These calculated values have been blurred a little, so none is exact.

Approximate r2SCAN (VASP, relaxed, force limit: 0.01, spin orbit: False) puts the segregation energy relative to the bulk for In replacing Si in atomic layer 4 of the interface between amorphous Ti₀.₅₀(Si,Ge)0.50 and Si₀.₅Ge₀.₅ (site 1, coordinated to 2 Ge and 2 Si, wide sample 7) at -0.34 eV.
The approximate r2SCAN number for the metastable E(0/+) - E_VBM of the vacancy-hydrogen pair (V_In–Hᵢ) in bixbyite In₂O₃ (Ia-3) (remark: the host may rearrange around v_In–H_i(+1)) is 0.93 eV.
Question: For a Σ11(113) grain boundary in Ir with H in hole 1 and H in hole 2 and P for its tight atom, what is the average segregation energy per defect in approximate r2SCAN (VASP, on a learned potential's structure, mesh ang: 32)? Answer: about -0.45 eV.
For the single-layer MoSe₂/ZrSiTe interface, approximate r2SCAN+rVV10 gives the unrelaxed interfacial cleavage energy as about 0.4 J m-2.
The approximate r2SCAN functional places the E_seg (relative to bulk Al₀.₂₅Ga₀.₇₅As) for silicon substituted for aluminum or gallium at the interface between Al₀.₂₅Ga₀.₇₅As and the GaAs(001) substrate (1.56×10¹⁴ per cm²) at about 0.0 eV.
Going by approximate r2SCAN, the migration energy (E_m) for three-dimensional transport for ruthenium interstitial migration in ZnTe (neutral charge state, unpaired electrons: 2) (remark: The search reached its limit of time before it had tried every likely hop, so a lower path is likelier than usual) should be 1.13 eV.
Based on approximate r2SCAN+rVV10 with HSE06 band edges, the E_v(bottom layer) - E_v(top layer) for a bilayer with CdCl₂ on top of MoSi₂N₄ (remark: this method failed a lab check: barrier for holes) is estimated at 3.22 eV.
The ideal work of separation for the ZnSb(001)/Sb₂Te₃(0001) interface, according to approximate r2SCAN+rVV10, is about 0.01 J m-2.
The approximate r2SCAN+rVV10 with HSE06 band edges result for the E_c(film) - E_c(substrate) of Ba₂PCl(10-14) on trigonal Si₃N₄(10-10) is about -2.9 eV.
The entry for interstitial Cu at the AlAs/GaAs(001) interface (0.78×10¹⁴ per cm²) records the approximate r2SCAN E_seg (relative to bulk AlAs) as -0.02 eV.
The short answer is that the approximate PBE0 pair binding energy for (Mg_Al–V_N)⁰ from Mg_Al⁻ + V_N⁺ (positive if bound) for the magnesium-vacancy pair (MgAl–VN) in AlN is 1.01 eV.
Q: What is the approximate r2SCAN with HSE06 band edges hole barrier height for Rh₂Ge on β-Ga₂O₃(100) (remark: this method failed its lab check)? A: 3.3 eV.
If you need the migration energy (E_m) for three-dimensional transport for migration of the N_O–V_O pair in GeO₂ (P4₂/mnm, rutile, 1+ charge state), approximate HSE06 gives 2.70 eV.
Density functional theory with approximate r2SCAN puts the highest saddle-point energy for solute jumps for La migration by the vacancy mechanism in YOF (R-3m, rhombohedral, on Y's site, paired with a vacancy of Y, charge -3) at about 3.3 eV.
The intergranular segregation free energy obtained with approximate r2SCAN for the Sb impurity in Ti at T = 450 K is -0.34 eV.
For the electron barrier height for SnP3 on diamond(001) (remark: this method failed its lab check), the approximate r2SCAN with HSE06 band edges value is 3.53 eV.
